Neural-network predictions (not calculations).

ML-HSE06 + SOC run on In0.6875Ga0.3125As0.5625P0.4375/In0.6875Ga0.3125As0.5P0.5 heterostructure on a (001) InP substrate (remark: this method failed a lab check) finished: ΔEc (In0.6875Ga0.3125As0.5P0.5 relative to In0.6875Ga0.3125As0.5625P0.4375) = 0.03 eV